Machine-learning estimates, not calculations

HfO2 (Pca2_1, No. 29), Co(i)–F(i) complex by ML-predicted DFT-HSE06 (remark: shallow levels aren't counted) -> transition level above valence band (0/-1) 4.52 eV